Calculated results with some random noise added

approximate HSE06 run on wurtzite AlN, Ge_Al-O_N complex finished: charge-conserving binding energy for Ge_Al(-1) + O_N(-1) → Ge_Al–O_N(-2) = 1.68 eV
approximate HSE06 run on monoclinic HfO2 (P21/c), one N atom in place of a host O atom directly beside a single Li interstitial finished: binding energy for all-neutral constituents = 4.7 eV